According to ML-hybrid DFT (HSE06), PaOCl3 (C2/m) has a predicted electronic band gap of 3.95 eV.
At the ML-DD-r2SCANH with spin-orbit coupling level, MgH₂ (magnesium dihydride) (Pa-3, no. 205) shows a predicted electronic band gap of 5.16 eV.
According to ML-hybrid DFT (HSE06), Mg₃CdGa₈Bi₂Sb₆ (Cm, no. 8) has a predicted electronic band gap of 0.13 eV.
At the ML-hybrid DFT (HSE06) level, SbI₄ (P-43m, no. 215) shows a predicted electronic band gap of 0.00 eV.
According to ML-hybrid DFT (HSE06), Fr₂BaCa₅Cd₂As₆ (P-1, no. 2) has a predicted electronic band gap of 1.63 eV.
At the ML-hybrid DFT (HSE06) level, Ti₇Cr₂Te₆Se₃ (Cm, no. 8) shows a predicted electronic band gap of 0.00 eV.
At the ML-hybrid DFT (HSE06) level, KAgThCl₆ (P-31c, no. 163) shows a predicted electronic band gap of 5.22 eV.
At the ML-hybrid DFT (HSE06) level, Y(SeO₃)F (Pm, no. 6) shows a predicted electronic band gap of 5.83 eV.
According to ML-hybrid DFT (HSE06), Mg₄Ti₃O₁₀ (I4/mmm, no. 139) has a predicted electronic band gap of 3.38 eV.
At the ML-hybrid DFT (HSE06) level, Na₁₂Si₂SnSe₁₂ (Cc, no. 9) shows a predicted electronic band gap of 2.70 eV.
According to ML-hybrid DFT (HSE06), Cs₂MnBr₄ (cesium tetrabromomanganate) (Aem2, no. 39) has a predicted electronic band gap of 4.88 eV.
At the ML-hybrid DFT (HSE06) level, GeSe₈Cl₆ (R3m, no. 160) shows a predicted electronic band gap of 2.47 eV.
At the ML-HSE06+D3 level, Lu₂OSe₂ (R-3m, no. 166) shows a predicted electronic band gap of 2.55 eV.
At the ML-hybrid DFT (HSE06) level, KTa(PO₄)₂ (C2/m, no. 12) shows a predicted electronic band gap of 4.94 eV.
At the ML-hybrid DFT (HSE06) level, La₂P₃N₇ (P-42₁m, no. 113) shows a predicted electronic band gap of 4.14 eV.
According to ML-hybrid DFT (HSE06), Zn₄Cr₃Mo₃O₁₉ (P-31m, no. 162) has a predicted electronic band gap of 1.92 eV.
According to ML-hybrid DFT (HSE06), Ba₂ErSbO₆ (Fm-3m, no. 225) (remark: 4f levels left out) has a predicted electronic band gap of 5.74 eV.
At the ML-hybrid DFT (HSE06) level, Sr₃CaTc₂C₆ (P-3m1, no. 164) shows a predicted electronic band gap of 0.05 eV.
According to ML-hybrid DFT (HSE06), RbV₈CrFeS₁₇ (Amm2, no. 38) has a predicted electronic band gap of 0.69 eV.
According to ML-hybrid DFT (HSE06), Sc₆As₂BiS₃ (C2/m, no. 12) has a predicted electronic band gap of 0.00 eV.
At the ML-hybrid DFT (HSE06) level, spinel Dy₂CdS₄ (remark: 4f levels left out) shows a predicted electronic band gap of 2.01 eV.
At the ML-hybrid DFT (HSE06) level, Sr₃CaON₂ (P4/mmm, no. 123) shows a predicted electronic band gap of 1.39 eV.
At the ML-DD-r2SCANH with spin-orbit coupling level, Cd3BeS4 (R3m) shows a predicted electronic band gap of 2.90 eV.
According to ML-hybrid DFT (HSE06), Ba35HgO36 (P3m1) has a predicted electronic band gap of 3.22 eV.
According to ML-hybrid DFT (HSE06), K₃LaCl₆ (C2/c, no. 15) has a predicted electronic band gap of 6.52 eV.
According to ML-hybrid DFT (HSE06), Ca₃Mn₁₃B₂O₂₈ (C2/m, no. 12) has a predicted electronic band gap of 0.83 eV.
At the ML-hybrid DFT (HSE06) level, TlNaSnCl₆ (P3₁21, no. 152) shows a predicted electronic band gap of 3.48 eV.
According to ML-hybrid DFT (HSE06), Ni2PaO4 (C2/m) has a predicted electronic band gap of 0.43 eV.
According to ML-hybrid DFT (HSE06), Sr₂AgCuO₄ (Pm-3m, no. 221) has a predicted electronic band gap of 0.00 eV.
At the ML-hybrid DFT (HSE06) level, CrPSe₂S₂ (C2/m, no. 12) shows a predicted electronic band gap of 1.75 eV.
According to ML-hybrid DFT (HSE06), Sr₃La(CN₂)₂Br₅ (Cm, no. 8) has a predicted electronic band gap of 5.22 eV.
At the ML-hybrid DFT (HSE06) level, Cs₄TlAg₃F₂₀ (P6₃/mmc, no. 194) shows a predicted electronic band gap of 2.96 eV.